Compound	Theory	Remark	Effective work function [eV]
interface between Ta3Sr and a-Al2O3	ML-DFT-r2SCAN	a learned potential made the glass; this method failed a lab check	3.26
BeTa on amorphous ZrO2	ML-DFT-r2SCAN	a learned potential made the glass; this method failed a lab check	3.87
interface between largely disordered Cu3Y and a-HfO2, interfacial oxygen 7 nm⁻²	ML-DFT-r2SCAN	a learned potential made the glass; this method failed a lab check	3.92
N3Ni on amorphous HfO2	ML-DFT-r2SCAN	a learned potential made the glass; this method failed a lab check	4.23
interface between crystalline TiRhN2 and a-Al2O3, interfacial oxygen 4.5 nm⁻²	ML-DFT-r2SCAN	a learned potential made the glass; this method failed a lab check	5.60
SbRe on amorphous Al2O3	ML-DFT-r2SCAN	a learned potential made the glass; this method failed a lab check	4.62
interface between GaNb and a-HfSiO4	ML-DFT-r2SCAN	a learned potential made the glass; this method failed a lab check	4.36
interface between PtY and a-HfO2, interfacial oxygen 2 nm⁻²	ML-DFT-r2SCAN	a learned potential made the glass; this method failed a lab check	3.61
crystalline Cr3Pd on amorphous HfSiO4 with 2 O/nm² between them	ML-DFT-r2SCAN	a learned potential made the glass; this method failed a lab check	4.58
interface between NbTa and a-HfO2	ML-DFT-r2SCAN	a learned potential made the glass; this method failed a lab check	3.74
interface between HfNi and a-ZrO2, interfacial oxygen 2 nm⁻²	ML-DFT-r2SCAN	a learned potential made the glass; this method failed a lab check	3.65
interface between AuPt and a-Al2O3, interfacial oxygen 2 nm⁻²	ML-DFT-r2SCAN	a learned potential made the glass; this method failed a lab check	5.89